# ML estimates for real and hypothetical materials (not simulated directly)

AlCu on amorphous Al2O3; ML-DFT (r2SCAN) (remark: a learned potential made the glass); unrelaxed work of separation: 1.43 J/m²
Li4In3AlSe8 in P1; ML-DFT (r2SCAN); static dielectric constant: 8.1
Ba2Na2GeO6 in I-42m; ML-DFT (r2SCAN); bulk modulus: 65 GPa
Li6Cu2ZnGe3 in Imm2; ML-r²SCAN+rVV10; bulk modulus: 64 GPa
Mn4Fe6O15 in C2/c; ML-r²SCAN+U+rVV10; electron effective mass: 6.5 electron masses
CsRbHfSe3 in P21/m, Cs vacancy; ML-hybrid DFT (HSE06) (remark: further charges may be stable); transition level above valence band (0/-1): 0.31 eV
Mg4N5 in I4/m; ML-DFT (PBEsol); phonon-limited resistivity at 300 K: 66 μΩ cm
interface between amorphous Sr0.8Hf0.2O1.2 and Ge; ML-r²SCAN with hybrid band edges (remark: a learned potential made the glass; this method failed a lab check); electron barrier: 2.14 eV
GaSb0.6875As0.3125/GaAs0.3125P0.4375Sb0.25 heterojunction (substrate: GaAs(110)); ML-HSE06 + SOC (remark: this method failed a lab check); electron barrier from the first layer into the second: 0.28 eV
Bi2MnTiO6 in R3, neutral O vacancy, oxygen-rich environment; ML-DFT (r2SCAN); formation energy: 3.89 eV
Ba28Ca7LaMn4Ge16 in C2/c; ML-DFT (r2SCAN); plasma frequency: 0.66 eV
BaZrN2 in Cmce, Zr vacancy; ML-hybrid DFT (HSE06) (remark: further charges may be stable); transition level above valence band (+1/0): 1.21 eV
CoCr on amorphous HfSiO4; ML-DFT (r2SCAN) (remark: a learned potential made the glass); unrelaxed work of separation: 1.41 J/m²
SrLaMnTaO6 in Pc; ML-hybrid DFT (HSE06); electronic permittivity: 4.24
Ga0.25In0.75As/AlSb0.625As0.375 heterojunction (substrate: GaAs0.5625Sb0.4375(001)); ML-HSE06 + SOC (remark: this method failed a lab check); electron barrier from the first layer into the second: 0.97 eV
Co2FeIn in Fm-3m; ML-DFT (r2SCAN); predicted band gap: 0.00 eV